Estimates, from a fitted model

Columns: ML-estimated enthalpy of formation [eV/atom]; ML-estimated bulk modulus [GPa]
TlAg<sub>2</sub>Te<sub>2</sub>: -0.16 32.6
Nb<sub>2</sub>Mn<sub>3</sub>Ge: -0.33 171
Pr<sub>2</sub>Sn (P-6m2, no. 187): -0.73 52
Yb<sub>3</sub>B<sub>5</sub>O<sub>12</sub>: -3.24 171
K<sub>8</sub>GeTe<sub>6</sub>: -1.04 15.1
NaGaCr<sub>4</sub>S<sub>8</sub> (F-43m, no. 216): -0.98 84
CaCo: 0.02 39.2
Co<sub>2</sub>SiAl: -0.55 205